Estimated by a model fitted to DFT

We ran ML-r2SCAN+rVV10 on P-3m1 Sb2Te(0001) on an I41/amd YSi2(103) substrate and found that its work of separation is 0.6 J/m².

We ran ML-r2SCAN+rVV10 on I-42d CuGaS2(101) on a R-3c InF3(01-12) substrate and found that its work of separation is 0.89 J/m².

When Pb(111)/SrVO3(110) is calculated with ML-r2SCAN+rVV10 (remark: this method has passed no lab check, and failed one on pairs that react), the work of separation is 0.51 J/m².

We ran ML-r2SCAN+rVV10 on P63/mmc ScTe(10-11) on a P-6m2 MoP(0001) substrate and found that its work of separation is 3.16 J/m².